These calculated values have been blurred a little, so none is exact.

When Cl_i at the Al0.25Ga0.75As/GaAs(001) heterointerface (areal density 1.56 × 10¹⁴ cm⁻²) is treated with approximate r2SCAN meta-GGA, the E_seg (relative to bulk Al0.25Ga0.75As) is -0.06 eV.
The interfacial segregation energy (Si bulk reference) that approximate r2SCAN meta-GGA assigns to Mg substituting for Ge or Si at the Si0.5Ge0.5/Si(111) heterointerface (areal density 0.65 × 10¹⁴ cm⁻²) (remark: the alloy is an ordered stand-in) is about -0.50 eV.
At the approximate r2SCAN meta-GGA level, the interfacial segregation energy (Ge bulk reference) for B in place of Ge or Si at the interface of Ge on Si(110) (1.59×10¹⁴ per cm²) is about 0.04 eV.
The entry for sulfur substituted for nitrogen at the interface of Al0.25Ga0.75N grown on GaN(0001) (areal density 2.85 × 10¹⁴ cm⁻²) records the approximate HSE06 hybrid DFT E_seg (relative to bulk GaN) as 0.0 eV.
For reference, the approximate r2SCAN meta-GGA E_seg (relative to bulk GaAs) for F_i at the Al0.5Ga0.5As/GaAs(001) heterointerface (areal density 1.56 × 10¹⁴ cm⁻²) is about -0.9 eV.
In the approximate r2SCAN meta-GGA description of Zn in place of Al or Ga at the interface of Al0.5Ga0.5As on GaAs(001) (0.78×10¹⁴ per cm²), the E_seg (relative to bulk Al0.5Ga0.5As) is about -0.18 eV.
Within approximate r2SCAN meta-GGA, the E_seg (relative to bulk InP) for Mg_Ga or Mg_In at the In0.5Ga0.5As/InP(001) interface (areal density 1.43 × 10¹⁴ cm⁻²) comes to -0.10 eV.
Approximate r2SCAN meta-GGA E_seg (relative to bulk GaAs) for H as an interstitial at the interface of Al0.25Ga0.75As on GaAs(001) (0.78×10¹⁴ per cm²): about 0.00 eV.
Entry for Te in place of As or P at the interface of In0.5Ga0.5As on InP(001) (1.43×10¹⁴ per cm²): approximate HSE06 hybrid DFT E_seg (relative to bulk In0.5Ga0.5As) = 0.01 eV.
Q: What is the approximate r2SCAN meta-GGA E_seg (relative to bulk Si0.5Ge0.5) for H as an interstitial at the interface of Si0.5Ge0.5 on Ge(001) (1.55×10¹⁴ per cm²) (remark: the alloy is an ordered stand-in)? A: about 0.07 eV.
Approximate r2SCAN meta-GGA predicts the interfacial segregation energy (Si bulk reference) for C in place of Ge or Si at the interface of Si on Si0.75Ge0.25(001) (1.66×10¹⁴ per cm²) (remark: the alloy is an ordered stand-in) to be -0.13 eV.
Entry for Cl in an interfacial interstitial site of the Si0.5Ge0.5/Ge(001) heterostructure (areal density 0.78 × 10¹⁴ cm⁻²) (remark: the alloy is an ordered stand-in): approximate r2SCAN meta-GGA interfacial segregation energy (Ge bulk reference) = about -0.26 eV.
